Surrogate-model predictions

## polar orthorhombic HfO2, Mn on Hf's site next to W on Hf's site
ML-predicted HSE06 results
remark: shallow levels aren't counted
transition level above valence band (+2/+1): 1.73 eV